Estimates from a network trained on simulations for real and hypothetical materials:

With ML-r2SCAN, we obtain for TaNi2TeSe [Pnma] a phonon-limited resistivity at 300 K of 75 μΩ cm.
With ML-PBEsol + SOC, we obtain for ZrTiGa5 [P4/mmm] a phonon-limited resistivity at 300 K of 21.2 μΩ cm.
Calculations on Ir3AlSi4 [Pmn21] with ML-r2SCAN yield a phonon-limited resistivity at 300 K of 43.8 μΩ cm.
Calculations on HfV2N6 [Cmmm] with ML-r2SCAN yield a phonon-limited resistivity at 300 K of 60 μΩ cm.
With ML-r2SCAN, we obtain for Sc3Ni4Sn4 [C2/m] a phonon-limited resistivity at 300 K of 40.0 μΩ cm.
With ML-PBEsol, we obtain for Mg2BNi [R3m] a phonon-limited resistivity at 300 K of 8.4 μΩ cm.
With ML-r2SCAN, we obtain for La2MgO2 [I4/mmm] a phonon-limited resistivity at 300 K of 51 μΩ cm.
Calculations on MoPt12 [Im-3] with ML-r2SCAN yield a phonon-limited resistivity at 300 K of 33.2 μΩ cm.
With ML-PBEsol, we obtain for Y3Sc3Co7Ni7B4 [Cmmm] a phonon-limited resistivity at 300 K of 38.0 μΩ cm.
Calculations on Cd6Ga4Cu2Ni9 [P42/nnm] with ML-r2SCAN yield a phonon-limited resistivity at 300 K of 10.3 μΩ cm.
With ML-r2SCAN, we obtain for MgGaSn2 [Cmcm] a phonon-limited resistivity at 300 K of 21.0 μΩ cm.
Calculations on TbAl2Si2 [P-3m1] with ML-r2SCAN yield a phonon-limited resistivity at 300 K of 14.7 μΩ cm.
With ML-r2SCAN, we obtain for RaMo3Te3 [P63/m] a phonon-limited resistivity at 300 K of 105 μΩ cm.
With ML-r2SCAN, we obtain for Y6Si2C [P-62m] a phonon-limited resistivity at 300 K of 121 μΩ cm.
Calculations on Sr4Li3Tl [I4/mmm] with ML-r2SCAN yield a phonon-limited resistivity at 300 K of 45.4 μΩ cm.
With ML-r2SCAN, we obtain for SrAuIn4 [P4/mmm] a phonon-limited resistivity at 300 K of 16.1 μΩ cm.
Calculations on Cu4Se5O [Pmmn] with ML-r2SCAN yield a phonon-limited resistivity at 300 K of 94 μΩ cm.
Calculations on HfRuSn [F-43m] with ML-r2SCAN yield a phonon-limited resistivity at 300 K of 59 μΩ cm.
Calculations on Ta2CAs [P63/mmc] with ML-r2SCAN yield a phonon-limited resistivity at 300 K of 18.4 μΩ cm.
With ML-r2SCAN, we obtain for Sc4Al3 [P6/mmm] a phonon-limited resistivity at 300 K of 29.3 μΩ cm.
With ML-PBEsol + SOC, we obtain for In3Nb [Immm] a phonon-limited resistivity at 300 K of 39.2 μΩ cm.
With ML-r2SCAN, we obtain for TaCoN [Pmc21] a phonon-limited resistivity at 300 K of 83 μΩ cm.
Calculations on Ca2PtCuAl4 [Amm2] with ML-r2SCAN yield a phonon-limited resistivity at 300 K of 15.5 μΩ cm.
With ML-r2SCAN, we obtain for Mn3Te4 [I4/mmm] a phonon-limited resistivity at 300 K of 58 μΩ cm.
With ML-PBEsol + SOC, we obtain for Ti7NbN8 [Fm-3m] a phonon-limited resistivity at 300 K of 20.1 μΩ cm.
With ML-PBEsol + SOC, we obtain for SrPb3 [Pm-3m] a phonon-limited resistivity at 300 K of 36.0 μΩ cm.
With ML-PBEsol + SOC, we obtain for Mn4AsTe3 [Cmmm] a phonon-limited resistivity at 300 K of 54 μΩ cm.
With ML-r2SCAN, we obtain for V12Ru3Pt14O7 [P6/mmm] a phonon-limited resistivity at 300 K of 53 μΩ cm.
Calculations on YFe9Os2W12 [P-6m2] with ML-PBEsol + SOC yield a phonon-limited resistivity at 300 K of 103 μΩ cm.
Calculations on CuGaO [P4/nmm] with ML-r2SCAN yield a phonon-limited resistivity at 300 K of 20.9 μΩ cm.
With ML-r2SCAN, we obtain for DyLaSb2 [R-3m] a phonon-limited resistivity at 300 K of 30.0 μΩ cm.
Calculations on In3S4 [R-3m] with ML-PBEsol + SOC yield a phonon-limited resistivity at 300 K of 64 μΩ cm.